| Compound | Symmetry | Case | Method | Result |
|---|---|---|---|---|
| cesium cobalt trichloride (CsCoCl$_3$) | P6$_3$/mmc | absolute temperature 300 K | ML-r²SCAN+U+rVV10 | monoisotopic lattice thermal conductivity 1.6 W/(m K) |
| Ca4GdMg2O7 | P-1 | - | ML-r2SCAN meta-GGA | κ$_L$ (avg., isotopically pure, 300 K, r2SCAN-BTE) 6 W/(m K) |
| ClInO$_3$Sr$_2$ | P4/nmm | absolute temperature 300 K | ML-r2SCAN meta-GGA | monoisotopic lattice thermal conductivity 2.0 W/(m K) |
| P$_{64}$SbV$_{15}$ | C2 | absolute temperature 300 K | ML-r2SCAN meta-GGA | monoisotopic lattice thermal conductivity 9 W/(m K) |
| BaHf$_2$Nd$_2$O$_{10}$Si | Fd$\bar{3}$m | absolute temperature 300 K | ML-r2SCAN meta-GGA | monoisotopic lattice thermal conductivity 2.6 W/(m K) |
| Ba$_9$Fe$_4$Ga$_6$La$_2$O$_{27}$ | P2$_1$/c | absolute temperature 300 K | ML-r2SCAN meta-GGA | monoisotopic lattice thermal conductivity 1.3 W/(m K) |
| AlBO3 | C2/c | temperature: 300 | ML-r2SCAN meta-GGA | κ$_L$ (avg., isotopically pure, 300 K, r2SCAN-BTE) 34 W/(m K) |
| Ca3Cr2S6 | R-3c | at 300 K | ML-r2SCAN meta-GGA | monoisotopic lattice thermal conductivity 2.7 W/(m K) |
| O$_3$Pt$_2$Rb | R$\bar{3}$m | - | ML-r2SCAN meta-GGA | κ$_L$ (avg., isotopically pure, 300 K, r2SCAN-BTE) 8 W/(m K) |
| strontium metaborate (SrB$_2$O$_4$) | R$\bar{3}$c | absolute temperature 300 K | ML-r2SCAN meta-GGA | monoisotopic lattice thermal conductivity 1.8 W/(m K) |
| C10H8AgN3O2 | P2/c | T = 300 K | ML-r2SCAN meta-GGA | monoisotopic lattice thermal conductivity 1.2 W/(m K) |
| B$_6$Ba$_2$H$_4$O$_{13}$ | P2$_1$ | absolute temperature 300 K | ML-r2SCAN meta-GGA | monoisotopic lattice thermal conductivity 1.9 W/(m K) |
| Li3AlBi2 | No. 72 | T = 300 K | ML-r²SCAN+rVV10 | monoisotopic lattice thermal conductivity 1.8 W/(m K) |
| BiScTe3 | R3m | at 300 K | ML-r²SCAN+rVV10 | monoisotopic lattice thermal conductivity 2.4 W/(m K) |
| KTi3Ga2RuO12 | P-1 | at 300 K | ML-r2SCAN meta-GGA | monoisotopic lattice thermal conductivity 4 W/(m K) |
| GdHO$_2$ | Pnma | absolute temperature 300 K | ML-r2SCAN meta-GGA | monoisotopic lattice thermal conductivity 6 W/(m K) |